crystal & symmetry & theory & zero point energy [meV/atom] \\
\hline
Sr$_{2}$ZnAsP & P2$_{1}$/m & ML-r2SCAN+rVV10 & 27.2 \\